# Estimates from a network trained on simulations (not first-principles results)

formula	symmetry	functional	result
Cu3ZnSi	R-3m	ML-DFT (r2SCAN)	v_l 5.10 km/s
Zr6Ni16Si7	Fm-3m	ML-DFT (r2SCAN)	product of electrical resistivity ρ and carrier mean free path λ 26.1 ×10⁻¹⁶ Ω m²